Surrogate-model predictions

According to surrogate r2SCAN+rVV10, a Be(0001) [P63/mmc]/RbYS2(10-14) [R-3m] junction (remark: this method failed a lab check: work of separation) has a work of separation of 0.6 J/m².
According to surrogate r2SCAN+rVV10, Ir(111) on Mo2C(110) (ζ-Fe2N structure) (remark: this method has passed no lab check, and failed one on pairs that react) has a work of separation of 4.65 J/m².
According to surrogate r2SCAN+rVV10, an In(001) [I4/mmm]/WC(10-11) [P-6m2] junction has a work of separation of 2.43 J/m².
According to surrogate r2SCAN+rVV10, Ru(0001) on a ZnAl2O4(001) (spinel structure) substrate (remark: this method failed a lab check: a work of adhesion's change between two substrates) has a work of separation of 1.26 J/m².
At the surrogate r2SCAN+rVV10 level, a Cu6Sn5(100) [C2/c]/LiAlSi(110) [F-43m] junction (remark: this method failed a lab check: work of separation) shows a work of separation of 1.42 J/m².
According to surrogate r2SCAN+rVV10, a WTe2(001) [Pmn21]/CuI(10-10) [P63mc] junction (remark: this method failed a lab check: work of separation) has a work of separation of 0.2 J/m².
At the surrogate r2SCAN+rVV10 level, Pd(001) on a N-ended Ta2N(11−21) (ε-Fe2N structure) substrate (remark: this method has passed no lab check, and failed one on pairs that react) shows a work of separation of 3.05 J/m².
According to surrogate r2SCAN+rVV10, a Mo(110) [Im-3m]/V3B2(100) [P4/mbm] junction has a work of separation of 5.71 J/m².
According to surrogate r2SCAN+rVV10, a Co(111) [Fm-3m]/Ti3SiC2(0001) [P63/mmc] junction has a work of separation of 4.98 J/m².
According to surrogate r2SCAN+rVV10, a NbP(103) [I41md]/TaB(010) [Cmcm] junction has a work of separation of 4.88 J/m².
At the surrogate r2SCAN+rVV10 level, an YSi2(11-20) [P6/mmm]/CrB(111) [Cmcm] junction shows a work of separation of 2.66 J/m².
According to surrogate r2SCAN+rVV10, a Zr(0001) [P63/mmc]/Dy2O2Te(101) [I4/mmm] junction (remark: this method failed a lab check: work of separation) has a work of separation of 2.08 J/m².
At the surrogate r2SCAN+rVV10 level, a KYS2(10-14) [R-3m]/Bi2O2Se(103) [I4/mmm] junction shows a work of separation of 0.98 J/m².
At the surrogate r2SCAN+rVV10 level, Al(111) on a Ti-ended Ti3SiC2(0001) (312 MAX structure) substrate (remark: this method has passed no lab check, and failed one on pairs that react) shows a work of separation of 3.69 J/m².
According to surrogate r2SCAN+rVV10, a Hf3Te2(001) [I4/mmm]/W(100) [Im-3m] junction has a work of separation of 1.87 J/m².
At the surrogate r2SCAN+rVV10 level, a V3Sb(110) [Pm-3n]/LaCd(111) [Pm-3m] junction shows a work of separation of 2.98 J/m².
According to surrogate r2SCAN+rVV10, C2/m TiO(20-1) on I213 Hg3S2Cl2(100) (remark: this method failed a lab check: work of separation) has a work of separation of 2.06 J/m².
According to surrogate r2SCAN+rVV10, a PdCu3(110) [Pm-3m]/Nb3B2(110) [P4/mbm] junction has a work of separation of 4.06 J/m².
At the surrogate r2SCAN+rVV10 level, an YCo5(10-10) [P6/mmm]/SnSe2(0001) [P-3m1] junction (remark: this method failed a lab check: work of separation) shows a work of separation of 2.79 J/m².
According to surrogate r2SCAN+rVV10, a V2AlC(0001) [P63/mmc]/ZrSe2(0001) [P-3m1] junction (remark: this method failed a lab check: work of separation) has a work of separation of 2.02 J/m².
According to surrogate r2SCAN+rVV10, an Y3Ge5(010) [Fdd2]/Hf2Si(101) [I4/mcm] junction has a work of separation of 2.82 J/m².
According to surrogate r2SCAN+rVV10, a TaRu(101) [P4/mmm]/NdTe(100) [Fm-3m] junction has a work of separation of 2.21 J/m².
According to surrogate r2SCAN+rVV10, Pm-3m RuAl(110) on Pnma SrHfO3(001) (remark: this method failed a lab check: work of separation) has a work of separation of 1.65 J/m².
At the surrogate r2SCAN+rVV10 level, Pmn21 TaIrTe4(001) on Cmcm LaRh(010) shows a work of separation of 1.24 J/m².